Q: What does ML-r²SCAN give for glassy silicon calcium aluminum oxide (Si₀.₆₈Ca₀.₁₉Al₀.₁₃O₁.₇₄₅) (remark: a learned potential made the glass)?
A: The static dielectric constant is 5.92.

Q: What does ML-HSE06 give for monoclinic BaN₃Br(001) surface (P2₁/m) (from the bulk band edges)?
A: The VBM depth below vacuum is 6.76 eV.

Q: What does ML-r²SCAN give for rhombohedral Pt₆PdCa₃B₂ (R3̄m)?
A: The estimated bandgap energy is 0.00 eV.

Q: What does ML-r²SCAN give for melt-quenched amorphous Ti-Zr-Ir (30 at.% Zr and 26 at.% Ir, balance Ti) (remark: a learned potential made the glass; the modulus is about 15% above a fully relaxed glass's)?
A: The Young's modulus E is 98 GPa.

Q: What does ML-r²SCAN give for trigonal Ir₃Si₇(101̄0) surface (P3̄)?
A: The E_surf is 1.47 J m⁻².

Q: What does ML-r²SCAN+rVV10 with HSE06 band edges give for rhombohedral LaCuO₂(011̄2) on top of cubic Gd₂O₃(110) (remark: 4f levels left out)?
A: The band offset VBM(LaCuO₂) − VBM(Gd₂O₃) is 1.12 eV.

Task: estimate the ML-r²SCAN+rVV10 result for orthorhombic CuPr₄YbRb₃SeS₈ (Pmm2).
Answer: enthalpy of formation -2.02 eV per atom

Q: What does ML-r²SCAN give for trigonal V₆LuSe₈ (P3̄m1)?
A: The modulus of rigidity is 50 GPa.

Task: estimate the ML-r²SCAN with HSE06 band edges result for the interface between LaS and 3C-SiC(110) (remark: this method failed a lab check).
Answer: n-type barrier height 0.77 eV

Task: estimate the ML-r²SCAN result for orthorhombic Co₄WSc₂ (Amm2).
Answer: enthalpy of formation -0.08 eV per atom

Q: What does ML-r²SCAN+rVV10 with HSE06 band edges give for tetragonal AlInP₂(100) [zincblende (110)] on top of monoclinic HfO₂(101̄)?
A: The band offset VBM(AlInP₂) − VBM(HfO₂) is 2.84 eV.

Q: What does ML-r²SCAN, quasi-harmonic to first order give for tetragonal Ti₂Mg₂S₃ (P4mm)?
A: The mean linear thermal expansion coefficient at room temperature from r2SCAN is 12.8 10⁻⁶/K.

Q: What does ML-HSE06 give for amorphous Ge12Se53Si35 (remark: a learned potential made the glass)?
A: The estimated bandgap without tail states is 2.49 eV.

Task: estimate the ML-r²SCAN result for monoclinic Sb₃SiSe₂(131) surface (C2/m).
Answer: E_surf 0.19 J m⁻²

Task: estimate the ML-r²SCAN+rVV10 result for ML WSi₂N₄ supported on Td-MoTe₂.
Answer: rigid work of separation 0.27 J m⁻²

Q: What does ML-r²SCAN give for rhombohedral ThGeO₄(055̄4) surface (R3̄c)?
A: The VBM depth below vacuum is 6.72 eV.